1. ordered Fe2Si0.25Ge0.75O5 (C2/m, No. 12): ML-PBEsol predicted electronic band gap 0.50 eV
2. hexagonal BeO(10-10)/orthorhombic TlI(010) stack: ML-r2SCAN+rVV10 with HSE06 band edges barrier height for holes going from BeO to TlI -3.08 eV